ML estimates for possibly hypothetical materials (not calculations):

[ML-r2SCAN+rVV10] ZrLi2Si3Cl12 [#60]: hole mass = 4.6 m_e
[ML-DFT-r2SCAN] platinum [#225], dilute-limit Ru incorporation: heat of solution from its element = -0.08 eV